Pa2Al2GeMoO12 (space group Pm), (100) surface
functional: ML-r²SCAN+rVV10
γ$_{surf}$: 1.29 J/m2

amorphous Hf64Sc36 oxynitride with 50% N
functional: ML-r²SCAN+rVV10
remark: a learned potential made the glass
energy of formation: -2.74 eV atom⁻¹